Estimated by a model fitted to DFT

the Ti<sub>5</sub>Se<sub>4</sub>(110)/NaH(100) interface was studied in surrogate r2SCAN+rVV10 (remark: this method failed a lab check: work of separation), where its ideal work of separation (W<sub>sep</sub>) equals 0.77 J/m^2.
the NbSe<sub>2</sub>(0001)/MoB<sub>2</sub>(10-14) interface was studied in surrogate r2SCAN+rVV10, where its ideal work of separation (W<sub>sep</sub>) equals 1.23 J/m^2.
Within surrogate r2SCAN+rVV10, the Pt<sub>2</sub>Ge<sub>3</sub>(100)/Cu<sub>2</sub>MgSiSe<sub>4</sub>(110) interface (remark: this method failed a lab check: work of separation) is found to have an ideal work of separation (W<sub>sep</sub>) of 1.05 J/m^2.
Within surrogate r2SCAN+rVV10, P6/mmm BaAg5(10-10) on P63/mmc NiSb(0001) is found to have an ideal work of separation (W<sub>sep</sub>) of 2.21 J/m^2.
I4/mmm In(001) on Fm-3m HfC(100) was studied in surrogate r2SCAN+rVV10, where its ideal work of separation (W<sub>sep</sub>) equals 1.6 J/m^2.
Within surrogate r2SCAN+rVV10, Cmcm AgCuS(110) on P-43m Cu3TaSe4(110) is found to have an ideal work of separation (W<sub>sep</sub>) of 1.01 J/m^2.
Within surrogate r2SCAN+rVV10, Ag(111)/TiAl-ended Ti<sub>3</sub>AlC(111) (remark: this method has passed no lab check, and failed one on pairs that react) is found to have a separation work of 2.82 J/m^2.
Within surrogate r2SCAN+rVV10, the NbTe<sub>4</sub>(100)/MgAl<sub>2</sub>Se<sub>4</sub>(0001) interface (remark: this method failed a lab check: work of separation) is found to have an ideal work of separation (W<sub>sep</sub>) of 0.23 J/m^2.
Within surrogate r2SCAN+rVV10, P63/mmc Zr3Al3C5(0001) on Pm-3m KZnF3(100) (remark: this method failed a lab check: work of separation) is found to have an ideal work of separation (W<sub>sep</sub>) of 2.05 J/m^2.
P42/mnm IrO2(100) on I41/a BaAu2O4(112) was studied in surrogate r2SCAN+rVV10 (remark: this method failed a lab check: work of separation), where its ideal work of separation (W<sub>sep</sub>) equals 1.93 J/m^2.
Within surrogate r2SCAN+rVV10, the NbAu<sub>2</sub>(10-11)/Mg<sub>2</sub>Sn(110) interface (remark: this method failed a lab check: work of separation) is found to have an ideal work of separation (W<sub>sep</sub>) of 2.14 J/m^2.
Within surrogate r2SCAN+rVV10, the FePt(001)/KAgO(110) interface (remark: this method failed a lab check: work of separation) is found to have an ideal work of separation (W<sub>sep</sub>) of 1.51 J/m^2.